Rough figures, taken from calculations and perturbed at random

compound	case	functional	energy released by the reaction Ca_Hf(-2) + N_O(+2) → Ca_Hf–N_O(0) [eV]
monoclinic HfO2	N in place of one O atom beside Ca replacing a Hf atom	approximate HSE06	1.68